# Neural-network predictions for materials that may not exist (not calculations)

With ML-r2SCAN+D3, we obtain for As47Te31Si12Se10 glass (remark: a learned potential made the glass) a formation energy of 0.05 eV atom⁻¹.
With ML-r²SCAN, we obtain for amorphous La49Si45Mg6 oxide (remark: a learned potential made the glass) a formation energy of -3.37 eV atom⁻¹.
With ML-r²SCAN, we obtain for Si0.42Sr0.28Mg0.16Y0.14O0.98N0.34 glass (remark: a learned potential made the glass) a formation energy of -2.66 eV atom⁻¹.
With ML-r2SCAN+D3, we obtain for S46Sb32Ge22 glass (remark: a learned potential made the glass) a formation energy of -0.13 eV atom⁻¹.
With ML-r²SCAN, we obtain for amorphous As58Al42 oxynitride with 32% N (remark: a learned potential made the glass) a formation energy of -1.85 eV atom⁻¹.
With ML-r2SCAN+D3, we obtain for amorphous Ge21As62Te17 (remark: a learned potential made the glass) a formation energy of 0.07 eV atom⁻¹.
With ML-r²SCAN, we obtain for amorphous Al54Si46 oxide (remark: a learned potential made the glass) a formation energy of -3.00 eV atom⁻¹.
With ML-r2SCAN+D3, we obtain for Se51Sb24Ge20As5 glass (remark: a learned potential made the glass) a formation energy of -0.12 eV atom⁻¹.
With ML-r²SCAN, we obtain for La0.52Si0.48O1.02N0.48 glass (remark: a learned potential made the glass) a formation energy of -2.73 eV atom⁻¹.
With ML-r2SCAN+D3, we obtain for amorphous Ge44As7Se38Te11 (remark: a learned potential made the glass) a formation energy of -0.06 eV atom⁻¹.
Calculations on Ga2O3-Y2O3 glass (42 mol% Y2O3, balance Ga2O3) with ML-r²SCAN (remark: a learned potential made the glass) yield a formation energy of -2.84 eV atom⁻¹.
Calculations on Al2O3-La2O3-Y2O3-SiO2 glass (26.8 mol% La2O3, 22.3 mol% Y2O3 and 21.4 mol% SiO2, balance Al2O3) with ML-r²SCAN (remark: a learned potential made the glass) yield a formation energy of -3.46 eV atom⁻¹.
Calculations on Ge41S27Te22Al6Ga4 glass with ML-r2SCAN+D3 (remark: a learned potential made the glass) yield a formation energy of -0.19 eV atom⁻¹.
With ML-r²SCAN, we obtain for amorphous Si59Al35Y6 oxynitride with 40% N (remark: a learned potential made the glass) a formation energy of -2.22 eV atom⁻¹.
With ML-r2SCAN+D3, we obtain for Sb61Se34Ga5 glass (remark: a learned potential made the glass) a formation energy of -0.11 eV atom⁻¹.
With ML-r2SCAN+D3, we obtain for Ga48S42Si10 glass (remark: a learned potential made the glass) a formation energy of -0.52 eV atom⁻¹.